Estimated by a model fitted to DFT

1. SiC [F-43m], +2 state of the Sr_Si–V_Si complex, 3C: estimated r2SCAN rate-limiting migration barrier 5.29 eV